Al0.9375Ga0.0625Sb/In0.75Al0.25As (substrate: InP(001)) by ML-HSE06 + SOC (remark: this method failed a lab check) -> conduction band step from Al0.9375Ga0.0625Sb to In0.75Al0.25As -0.71 eV
copper(111) deposited on Ge4As2Te7(0001) by ML-r2SCAN+rVV10 with HSE06 band edges (remark: this method failed a lab check) -> electron barrier height 0.01 eV
non-crystalline Hf–K–Nb–Al–O (21.7 at.% Hf, 9.9 at.% K, 3.8 at.% Nb, 2.7 at.% Al and 61.9 at.% O) by ML-r2SCAN+rVV10 (remark: a learned potential made the glass) -> formation energy per atom -3.36 eV/atom
La6Zr2MnAl4Cr3 (No. 38) by ML-r²SCAN -> ħω_p 1.69 eV
Cs2ZnI4 (No. 150) by ML-r²SCAN -> clamped-ion permittivity ε∞ computed with the r2SCAN functional 3.17
Ti8Ni3Ag (No. 123) by ML-r²SCAN -> K0 142 GPa
film of largely disordered Au3Lu on zirconia by ML-r²SCAN (remark: a learned potential made the glass; this method failed a lab check) -> eWF 3.92 eV
Ta2NbAlRe2B9 (P2/m), Nb and B on each other's sites, charge: 0 by ML-r²SCAN -> antisite pair formation energy (nearby sites) 5.20 eV
F5PtAu2 (No. 55) by ML-r²SCAN -> estimated band gap Eg 0.00 eV
CaSn3Br8 (R-3m) by ML-r2SCAN+rVV10 -> mh* 1.40 m₀
non-crystalline Si–W–Sr–O–N (26 at.% Si, 7.4 at.% W, 3.7 at.% Sr, 32.7 at.% O and 30.2 at.% N) by ML-r2SCAN+rVV10 (remark: a learned potential made the glass) -> ρ 4.23 g/cm³
non-crystalline Si–Sc–Y–O–N (26.6 at.% Si, 7.4 at.% Sc, 1.4 at.% Y, 60.7 at.% O and 3.9 at.% N) by ML-HSE (remark: a learned potential made the glass) -> estimated bandgap energy with band tails included 5.05 eV
non-crystalline Si–K–B–Li–O (19.3 at.% Si, 17.1 at.% K, 5.3 at.% B, 2.2 at.% Li and 56.1 at.% O) by ML-r2SCAN+rVV10 (remark: a learned potential made the glass) -> ρ 2.27 g/cm³
tantalum ditelluride (20-1) deposited on barium metaplumbate (100) by ML-r2SCAN+rVV10 with HSE06 band edges (remark: this method failed a lab check) -> electron barrier height -0.63 eV
Ir (No. 194), dilute solid solution of zinc by ML-r²SCAN -> solution energy E_sol (elemental solute reference) -0.15 eV
Ag10Si4O13 (P-1), P on Si's site by ML-DD-RSH-CAM (remark: further charges may be stable) -> (0/1+) charge transition level above the VBM 2.56 eV